MgBeGe2Sb4 (I-4)
functional: ML-r2SCAN shifted to the HSE06 gap
theoretical maximum power conversion efficiency of a 0.5 μm thick solar cell from direct absorption: 14.1 %

La<sub>3</sub>Sn<sub>2</sub>Bi<sub>4</sub> (C2/c, No. 15)
functional: ML-r2SCAN+rVV10
total DOS at the Fermi energy: 0.428 per eV per atom

Zn<sub>2</sub>BaO<sub>4</sub> (Pnma, No. 62)
functional: ML-r2SCAN with spin–orbit coupling
valence-band spin-splitting coefficient α: 0.0000 eV Å

Bi<sub>2</sub>O<sub>2</sub>S (110) (Pnnm) covered by YPd<sub>3</sub> (111) (Pm-3m)
functional: ML-r2SCAN+rVV10
interface dipole Δ: 0.48 eV

RaReH<sub>9</sub> (P6<sub>3</sub>/mmc, No. 194)
functional: ML-r2SCAN with spin–orbit coupling
valence-band spin-splitting coefficient α: 0.0000 eV Å

Ra2AsI (R-3m)
functional: ML-HSE06
mass density: 5.79 g/cc

Tb3Zn2As3Rh (I-42m)
functional: ML-r2SCAN
total DOS at the Fermi energy: 0.340 per eV per atom

Ba2IClF2 (P4mm)
functional: ML-r2SCAN+rVV10 shifted to the HSE06 gap
ordinary refractive index at 589 nm: 1.84